Predictions of a model fitted to DFT.

ML-r2SCAN run on La2Al3Zn7Cu3Ag3Pt4 in P-4m2 finished: spectral position of the reflectivity minimum = 423 nm